These calculated values have been blurred a little, so none is exact

Q: What does approximate HSE06 give for Si occupying one Ga site and the Be-on-Ga substitution side by side in β-Ga2O3?
A: The binding energy of the 0 complex is 0.16 eV.